The numbers that follow are not calculations or measurements: all are machine-learned estimates of what the specified method would give. Some random noise has been added.

The ML-estimated HSE06 result for the binding energy of the added interstitial of one Zr atom in an interstitial position added to a single PV defect in diamond-cubic Ge (remark: all defects neutral) is about 3.2 eV.
Within the ML-estimated HSE06 approximation, the total vacancy-dopant binding energy for a single As3PV defect in diamond cubic silicon (remark: all defects neutral) takes the value 7.1 eV.
The predicted E_bind (neutral defects, positive if bound) for a nearest-neighbor Cd_{Ge}–As_{Ge} pair in Ge, using ML-estimated HSE06, is 1.4 eV.
When the copper-hafnium pair (Cu_Si–Hf_i) in zinc-blende SiGe (No. 216, an ordered alloy) is treated with ML-estimated HSE06, the binding energy (energy released on pairing) for neutral pair from neutral constituents is 2.7 eV.
The ML-estimated HSE06 value of the binding energy (positive if they attract) (between neutral defects) for a complex of vanadium in an interstitial position and a substitutional Cl atom in diamond-cubic germanium is about 2.4 eV.
Using ML-estimated HSE06, we find that the complex binding energy (neutral pair from neutral constituents, energy released on pairing) for substitutional Se on the Si site paired with the Zn interstitial in zinc-blende SiGe (ordered alloy) is about 1.1 eV.
In ML-estimated HSE06, the complex binding energy (energy released on pairing) for neutral pair from neutral constituents associated with Bi on Si's site next to interstitial H in zinc-blende SiGe (F-43m, an ordered alloy) is 0.3 eV.
